formula & space group & theory & maximum longitudinal piezoelectric stress coefficient [C m⁻²] \\
\hline
ordered Ba$_{0.75}$Ca$_{0.25}$Si$_{2}$S$_{2}$N$_{2}$ & P1 & ML-r2SCAN meta-GGA & 0.29 \\
PtBa$_{2}$Se$_{2}$F$_{2}$ & P$\bar{4}$m2 & ML-r2SCAN and HSE06 & 0.05 \\
SnMnB$_{4}$Se$_{8}$ & P1 & ML-r2SCAN and PBEsol+U & 0.43 \\
V$_{5}$MgSrBO$_{15}$ & P3$_{2}$21 & ML-r2SCAN meta-GGA & 0.18 \\
Ga$_{2}$SnSe$_{4}$ & I$\bar{4}$ & ML-r2SCAN and PBEsol+U & 0.46 \\
ZnHg$_{2}$Te$_{3}$ & Cc & ML-r2SCAN+rVV10 and r2SCAN & 0.09 \\
AgCoGaTe3 & Cm & ML-r2SCAN+rVV10 and r2SCAN & 0.13 \\
ZnCaBaAs$_{2}$ & Cmc2$_{1}$ & ML-r2SCAN+rVV10 and r2SCAN & 0.93 \\
GaVO$_{4}$ & I$\bar{4}$ & ML-r2SCAN meta-GGA & 0.18 \\
NaBiCd2O4 & I-4m2 & ML-r2SCAN meta-GGA & 1.29 \\
PdCoLiF$_{6}$ & P312 & ML-r2SCAN+U and HSE06 & 0.09 \\
GeS$_{2}$ & I$\bar{4}$2d & ML-r2SCAN+rVV10 and r2SCAN & 0.07 \\
SrInPO5 & P3221 & ML-r2SCAN meta-GGA & 0.30 \\
PTiO$_{5}$ & Cm & ML-r2SCAN+U+rVV10 and HSE06 & 0.94 \\
HgSr$_{2}$AsP & Cmc2$_{1}$ & ML-r2SCAN+rVV10 and r2SCAN & 0.63 \\
Be$_{3}$Si$_{2}$O$_{9}$H$_{4}$ & P31m & ML-r2SCAN+rVV10 and r2SCAN & 0.69 \\
MgGeN$_{2}$ & I$\bar{4}$2d & ML-r2SCAN+rVV10 and r2SCAN & 0.74 \\
NbAlO$_{4}$ & I4$_{1}$md & ML-r2SCAN meta-GGA & 1.13 \\
In$_{2}$HgCu$_{2}$S$_{5}$ & Cm & ML-r2SCAN meta-GGA & 0.46 \\
LiAg$_{2}$AsS$_{4}$ & Pmn2$_{1}$ & ML-r2SCAN meta-GGA & 0.34 \\
TbSb$_{3}$Ga$_{4}$O$_{12}$ & R32 & ML-r2SCAN+U and HSE06 & 0.37 \\
V3InGa2WS11 & Cm & ML-r2SCAN+U+rVV10 and PBEsol+U & 0.32 \\
MgBe3S4 & I-42m & ML-r2SCAN meta-GGA & 0.14 \\
GaNiEr$_{3}$S$_{7}$ & P6$_{3}$ & ML-r2SCAN and HSE06 & 0.78 \\